Estimated by a model fitted to DFT

Formula  Space group  Case  Functional  Remark  Result
rhombohedral LaAlO3  -  C_La substitutional defect in the first coordination shell of one C atom in place of a host O atom  ML-estimated HSE06  shallow levels aren't counted  energy of the +7/+5 transition above the valence band top 1.22 eV
monoclinic HfO2  P21/c  1NN complex of the N_i defect with an empty Hf lattice site  ML-estimated HSE06  shallow levels aren't counted  position of the -1/-2 level above the VBM 2.12 eV
zinc-blende SiGe  -  Co_i-Fe_i complex, an ordered alloy  estimated HSE06  shallow levels aren't counted  thermodynamic +1/0 level above the valence band 0.98 eV
wurtzite AlN  -  O_N substitution next to a C interstitial  estimated HSE06  shallow levels aren't counted  ε(+2/+1) above the valence band maximum 1.41 eV
alpha-quartz SiO2  -  complex of Ge at a Si site and a Sr atom occupying a Si site  surrogate HSE06  shallow levels aren't counted  thermodynamic +2/+1 level above the valence band 0.49 eV
wurtzite ZnO  -  Sb on Zn's site next to Si on Zn's site  estimated HSE06  shallow levels aren't counted  transition level above valence band (+3/+2) 2.04 eV
beta-Ga2O3  C2/m  Mg_Ga-P_Ga pair  ML-predicted HSE06  shallow levels aren't counted  position of the +1/-1 level above the VBM 4.07 eV
crystalline InGaZnO4, with Ga and Zn ordered in rows  -  Re on Zn's site next to a vacancy of In  surrogate HSE06  shallow levels aren't counted  0/-1 level relative to the VBM 2.6 eV